# Machine-learning estimates for materials that may not exist

[ML-HSE06] Cu2CaIn2As4 in C2/m: estimated E_gap = 0.0 eV
[ML-r2SCAN+rVV10] tetragonal BaHBr(001)/tetragonal Si3Ge(112) [diamond structure (110)] interface (remark: this method failed a lab check): work of separation = 0.3 J/m^2
[ML-r2SCAN+U] Bi9O17 in P-1: estimated E_gap = 0.9 eV
[ML-RPBE] Ge3CrO6 in R-3, (02-21) surface plane: DFT (RPBE) adsorption energy for H* = -0.2 eV